crystal, symmetry, case, functional, remark, result
ScHfAsS2, R-3m, -, ML-r²SCAN and r²SCAN+rVV10, -, static permittivity 30
film of Ti₂In₅ on α-Ga₂O₃(0001), -, -, ML-r²SCAN with HSE06 band edges, this method failed a lab check, electron barrier 0.5 eV
BeZrGeO₅, "P2₁/c, no. 14", -, ML-r2SCAN meta-GGA, -, electronic permittivity by r2SCAN 3.8
Ba₄Cr₂Fe₃AuO₁₃, "P6̄m2, no. 187", "Fe interstitial migration, ion charge: 1, path: the easiest", ML-r²SCAN+U on a learned potential's paths, -, migration barrier 1.3 eV
Gd₂SeCl₄, "C2/c, no. 15", -, ML-r²SCAN and HSE06, -, electronic permittivity 4.4
Cs₅Nb₂S₄Cl₉, "Immm, no. 71", Se dopant on a Cl site (Se(Cl)), ML-r²SCAN+rVV10 with HSE06 band edges, further charges may be stable, transition level above valence band (0/-1) 1.2 eV
"cubic LaZn(100) on top of rhombohedral RbLuO₂(101̄1), fit 2", -, -, ML-r²SCAN+rVV10, this method failed a lab check, work of separation 0.9 J/m²
BaPdMgIn, "P4/mmm, no. 123", -, ML-r2SCAN meta-GGA, -, bulk modulus 36 GPa